These calculated values have been blurred a little, so none is exact.

If you need the binding energy (positive if they attract) (between neutral defects) for N on Ge's site next to N on Ge's site in diamond-cubic Ge (Fd-3m), approximate HSE06 gives 1.91 eV.
Approximate r2SCAN+rVV10 with HSE06 band edges puts the valence offset (film less substrate) for Sb2Te2Se(0001)/CdCN2(01-12) at 0.86 eV.
Approximate HSE06 puts the binding energy (positive if they attract) (between neutral defects) for the (V_O–V_O) defect complex in hexagonal La2O3 (P-3m1) at -0.27 eV.
In this work, the electron barrier for the Nb(100)–monolayer MoTe2 interface (remark: the sheet didn't stay whole; this method failed a lab check: a barrier's change between two contacts, against spectra) at the approximate r2SCAN+rVV10 with HSE06 band edges level is about 0.71 eV.
For the metastable transition level below conduction band (-1/-2) of the (Al_Ti–Y_Ti) defect complex in anatase (TiO2), approximate HSE06 yields about 2.9 eV.
Entry for Bi substituting for As at the Al0.5Ga0.5As/GaAs(001) heterointerface (impurity sheet density 1.56×10¹⁴ cm⁻²): approximate r2SCAN energy relative to the main interface site (in place of As, in the third atomic layer of GaAs) = 0.03 eV.
The approximate HSE06 result for the transition level below conduction band (-1/-2) of the (C_B–O_N) defect complex in hexagonal BN is about 0.11 eV.
The approximate HSE06 result for the metastable transition level below conduction band (0/-1) of Zr on La's site next to a vacancy of O in hexagonal La2O3 (P-3m1) is 0.59 eV.
Approximate r2SCAN (VASP, on a learned potential's structure, grain ang: 13.5, mesh ang: 32, relaxed ang: 10) segregation energy per defect for the Cu Σ3(110) twist GB containing a monovacancy on the large-volume site: -0.28 eV.
In the case of a vertical WSeTe/SnSe2 heterostructure of monolayers (remark: unreliable, as it has next to no gap; this method failed a lab check: barrier for holes), the hole barrier from the lower sheet into the upper from approximate r2SCAN+rVV10 with HSE06 band edges is about -1.55 eV.
For the energy relative to the main interface site (as an interstitial, in the interior of GaAs) of interstitial Cu at the In0.25Ga0.75As/GaAs(001) interface (impurity sheet density 1.56×10¹⁴ cm⁻²), approximate HSE06 yields about 0.15 eV.
Note on the (S_O–Ta_Hf) defect complex in monoclinic HfO2 (remark: a level of S_O–Ta_Hf may be missing): binding energy (positive if they attract) (Fermi level at mid-gap) with approximate HSE06 is 0.3 eV.
For reference, the approximate dielectric-dependent hybrid+SOC hole barrier from the first layer into the second for BiAl0.25Lu0.75O3/PbHfO3 on BaSnO3(001) is -0.2 eV.
At the approximate PBE0 level, the transition level above valence band (+2/+1) for the (Mg_Al–V_N) defect complex in AlN is about 1.28 eV.
